the (100) CaPoF6 surface in Fdd2 (from the bulk band edges) was studied in ML-DFT-HSE06, where its valence band maximum below the vacuum level equals 9.6 eV. The (100) surface of LiAlSiO4 in I-4 (from the bulk band edges) was studied in ML-DFT-r2SCAN, where its valence band maximum below the vacuum level equals 9.4 eV. Within ML-r2SCAN+U, the (101) Ca4NiO5 surface in C2/m (from the bulk band edges) is found to have a valence band maximum below the vacuum level of 4.3 eV. Within ML-DFT-r2SCAN, the (10-10) Zr2GaAs4HO16 surface in P63mc (from the bulk band edges) is found to have a valence band maximum below the vacuum level of 8.9 eV. The (001) surface of Zn4Si2O7(OH)2 in Imm2 (from the bulk band edges) was studied in ML-DFT-r2SCAN, where its valence band maximum below the vacuum level equals 7.3 eV. the (001) ordered Sn0.75Ge0.25O2 surface in Immm (from the bulk band edges) was studied in ML-DFT-r2SCAN, where its valence band maximum below the vacuum level equals 8.0 eV. the (010) Sr3Fe4V6O24 surface in P-1 (from the bulk band edges) was studied in ML-r2SCAN+U, where its valence band maximum below the vacuum level equals 7.2 eV. Within ML-DFT-r2SCAN, the (110) Na2CdGeSe4 surface in I-42m (from the bulk band edges) is found to have a valence band maximum below the vacuum level of 4.3 eV. The (100) surface of Hf2Zr3Zn3Cd2O15 in P-1 (from the bulk band edges) was studied in ML-DFT-HSE06, where its valence band maximum below the vacuum level equals 7.2 eV. the (211) MgCoPdO4 surface in Imma (from the bulk band edges) was studied in ML-DFT-r2SCAN, where its valence band maximum below the vacuum level equals 5.3 eV. Within ML-DFT-r2SCAN, the (100) ScAlSiO5 surface in Pbca (from the bulk band edges) is found to have a valence band maximum below the vacuum level of 7.6 eV. Within ML-DFT-r2SCAN, the (100) La2ZrSe5 surface in Pnma (from the bulk band edges) is found to have a valence band maximum below the vacuum level of 4.8 eV. the (010) Be4GeAs2P2 surface in Imm2 (from the bulk band edges) was studied in ML-DFT-HSE06, where its valence band maximum below the vacuum level equals 5.3 eV. Within ML-DFT-HSE06, the (11-23) Rb4YNp3S8 surface in R-3m (from the bulk band edges) is found to have a valence band maximum below the vacuum level of 3.4 eV. Within ML-DFT-HSE06, the (110) CsCdRhF6 surface in Imma (from the bulk band edges) is found to have a valence band maximum below the vacuum level of 7.0 eV. Within ML-r2SCAN+rVV10, the (001) Fr2CaBr4 surface in I4/mmm (from the bulk band edges) is found to have a valence band maximum below the vacuum level of 6.1 eV. Within ML-DFT-r2SCAN, the (100) Mg3Ga6As8 surface in Pmma (from the bulk band edges) is found to have a valence band maximum below the vacuum level of 4.8 eV. Within ML-r2SCAN+rVV10, the (110) NaLi3TiS4 surface in P-43m (from the bulk band edges) is found to have a valence band maximum below the vacuum level of 5.8 eV. the (10-1) YAsP4 surface in P21/m (from the bulk band edges) was studied in ML-r2SCAN+rVV10, where its valence band maximum below the vacuum level equals 5.3 eV. The (110) surface of Zn3MoN4 in Pmn21 (from the bulk band edges) was studied in ML-DFT-r2SCAN, where its valence band maximum below the vacuum level equals 5.6 eV. Within ML-DFT-r2SCAN, the (101) SrLa2Nb2N6 surface in I4/mmm (from the bulk band edges) is found to have a valence band maximum below the vacuum level of 3.4 eV. The (0001) surface plane of BeAlO2(OH) in R3m (from the bulk band edges) was studied in ML-DFT-HSE06, where its valence band maximum below the vacuum level equals 6.2 eV. the (10-10) Nd3MnGaSe7 surface in P63 (from the bulk band edges) was studied in ML-DFT-r2SCAN (remark: 4f levels left out), where its valence band maximum below the vacuum level equals 5.2 eV. Within ML-DFT-HSE06, the (100) double perovskite Ba2TmRuO6 surface (from the bulk band edges) (remark: 4f levels left out) is found to have a valence band maximum below the vacuum level of 4.7 eV.